{"formula": "non-crystalline Ge₆As₂₉Te₄₅Se₂₀ (at.%)", "xc": "ML-DFT (r2SCAN)", "remark": "a learned potential made the glass", "static dielectric constant": 20}
{"formula": "non-crystalline TiO₂–BaO–ZrO₂–Nb₂O₅ (46.3 mol% TiO₂, 30.5 mol% BaO, 17.9 mol% ZrO₂, 5.3 mol% Nb₂O₅)", "xc": "ML-DFT (r2SCAN)", "remark": "a learned potential made the glass", "static dielectric constant": 19}
{"formula": "amorphous Sn42In37Ni21 oxide", "xc": "ML-DFT (r2SCAN)", "remark": "a learned potential made the glass", "static dielectric constant": 15}
{"formula": "amorphous Al87Hf13 oxynitride with 47% N", "xc": "ML-DFT (r2SCAN)", "remark": "a learned potential made the glass", "static dielectric constant": 11}
{"formula": "non-crystalline Si₀.₅₉Al₀.₂₃Zr₀.₁₁B₀.₀₇O₀.₇₄N₀.₇₄", "xc": "ML-DFT (r2SCAN)", "remark": "a learned potential made the glass", "static dielectric constant": 9}
{"formula": "amorphous B40Hf35Si25 oxide", "xc": "ML-DFT (r2SCAN)", "remark": "a learned potential made the glass", "static dielectric constant": 8}
{"formula": "non-crystalline K₂O–ZrO₂ (83.5 mol% K₂O, 16.5 mol% ZrO₂)", "xc": "ML-DFT (r2SCAN)", "remark": "a learned potential made the glass", "static dielectric constant": 11}
{"formula": "amorphous Zr61Te16Se23", "xc": "ML-DFT (r2SCAN)", "remark": "a learned potential made the glass", "static dielectric constant": 19}
{"formula": "non-crystalline CaO–TiO₂–TeO₂ (56 mol% CaO, 28 mol% TiO₂, 16 mol% TeO₂)", "xc": "ML-DFT (r2SCAN)", "remark": "a learned potential made the glass", "static dielectric constant": 16}
{"formula": "non-crystalline As₁₂Te₁₄Se₇₄ (at.%)", "xc": "ML-DFT (r2SCAN)", "remark": "a learned potential made the glass", "static dielectric constant": 13}
{"formula": "non-crystalline Al₂O₃–TiO₂–La₂O₃ (33.1 mol% Al₂O₃, 46.2 mol% TiO₂, 20.8 mol% La₂O₃)", "xc": "ML-DFT (r2SCAN)", "remark": "a learned potential made the glass", "static dielectric constant": 18}
{"formula": "non-crystalline Se₇₀Sb₃₀", "xc": "ML-DFT (r2SCAN)", "remark": "a learned potential made the glass", "static dielectric constant": 24}
{"formula": "non-crystalline P₀.₈₃Al₀.₁₇O₀.₀₈N₁.₅", "xc": "ML-DFT (r2SCAN)", "remark": "a learned potential made the glass", "static dielectric constant": 9}
{"formula": "non-crystalline Ge₁₀As₃₇Se₅₃ (at.%)", "xc": "ML-DFT (r2SCAN)", "remark": "a learned potential made the glass", "static dielectric constant": 10}
{"formula": "amorphous Fe83B17 oxynitride with 33% N", "xc": "ML-DFT (r2SCAN)", "remark": "a learned potential made the glass", "static dielectric constant": 15}
{"formula": "non-crystalline SnO₂–Ta₂O₅–Ga₂O₃–SiO₂ (71.9 mol% SnO₂, 14.4 mol% Ta₂O₅, 5.4 mol% Ga₂O₃, 8.4 mol% SiO₂)", "xc": "ML-DFT (r2SCAN)", "remark": "a learned potential made the glass", "static dielectric constant": 14}
{"formula": "non-crystalline Al₀.₉La₀.₁O₀.₇₇N₀.₄₉", "xc": "ML-DFT (r2SCAN)", "remark": "a learned potential made the glass", "static dielectric constant": 11}
{"formula": "amorphous Zn83Si17 oxide", "xc": "ML-DFT (r2SCAN)", "remark": "a learned potential made the glass", "static dielectric constant": 11}
{"formula": "non-crystalline In₁₂Ge₂₂Te₁₃Se₅₃ (at.%)", "xc": "ML-DFT (r2SCAN)", "remark": "a learned potential made the glass", "static dielectric constant": 14}
{"formula": "non-crystalline Fe₃₃Si₁₄B₃₂H₂₁ (at.%, 2.636 g/cm3)", "xc": "ML-DFT (r2SCAN)", "remark": "a learned potential made the glass", "static dielectric constant": 16}
{"formula": "non-crystalline SnO₂–Al₂O₃ (90.7 mol% SnO₂, 9.3 mol% Al₂O₃)", "xc": "ML-DFT (r2SCAN)", "remark": "a learned potential made the glass", "static dielectric constant": 14}
{"formula": "non-crystalline ZnO–Al₂O₃–SiO₂–SnO₂ (63.3 mol% ZnO, 13 mol% Al₂O₃, 16.9 mol% SiO₂, 6.8 mol% SnO₂)", "xc": "ML-DFT (r2SCAN)", "remark": "a learned potential made the glass", "static dielectric constant": 10}
{"formula": "non-crystalline Al₂O₃–Y₂O₃–SiO₂–SrO (50.4 mol% Al₂O₃, 12.2 mol% Y₂O₃, 19.5 mol% SiO₂, 17.9 mol% SrO)", "xc": "ML-DFT (r2SCAN)", "remark": "a learned potential made the glass", "static dielectric constant": 10}
{"formula": "amorphous Ni86Zn14 oxide", "xc": "ML-DFT (r2SCAN)", "remark": "a learned potential made the glass", "static dielectric constant": 13}
{"formula": "a-In₄₄Ga₂₈Ge₂₄Sb₄ (at.%)", "xc": "ML-DFT (r2SCAN)", "remark": "a learned potential made the glass", "static dielectric constant": 26}
{"formula": "amorphous Si50Al24B15Ca11 oxynitride with 30% N", "xc": "ML-DFT (r2SCAN)", "remark": "a learned potential made the glass", "static dielectric constant": 7.0}
{"formula": "non-crystalline BaO–Al₂O₃–HfO₂ (64.3 mol% BaO, 19 mol% Al₂O₃, 16.7 mol% HfO₂)", "xc": "ML-DFT (r2SCAN)", "remark": "a learned potential made the glass", "static dielectric constant": 14}
{"formula": "amorphous Si72Sr21W7 oxide", "xc": "ML-DFT (r2SCAN)", "remark": "a learned potential made the glass", "static dielectric constant": 6.3}
{"formula": "amorphous Fe52Al25Te19Ti4 oxide", "xc": "ML-DFT (r2SCAN)", "remark": "a learned potential made the glass", "static dielectric constant": 14}
{"formula": "non-crystalline SiO₂–Al₂O₃–ZrO₂ (75.6 mol% SiO₂, 11.1 mol% Al₂O₃, 13.3 mol% ZrO₂)", "xc": "ML-DFT (r2SCAN)", "remark": "a learned potential made the glass", "static dielectric constant": 5.4}
{"formula": "amorphous Bi65Si29Hf6 oxide", "xc": "ML-DFT (r2SCAN)", "remark": "a learned potential made the glass", "static dielectric constant": 19}
{"formula": "non-crystalline In₂O₃-SnO₂-ZnO (molar ratio 31.6:42.1:26.3)", "xc": "ML-DFT (r2SCAN)", "remark": "a learned potential made the glass", "static dielectric constant": 15}